Rough figures, taken from calculations and perturbed at random

When a defect pair of substitutional Sc on the Hf site and substitutional Ta on the Hf site (Sc_Hf–Ta_Hf) in baddeleyite-type hafnium oxide is calculated with approximate HSE06 (remark: the host may rearrange around Sc_Hf(+1)), the binding energy (positive if they attract) (Fermi level at the host's own trapped hole's level) is -0.32 eV.